{"formula": "calcium metavanadate (CaV2O6)", "sg": "C2/m, monoclinic", "case": "(101) surface, from the bulk band edges", "xc": "ML-r²SCAN+U", "ionisation energy [eV]": 8.3}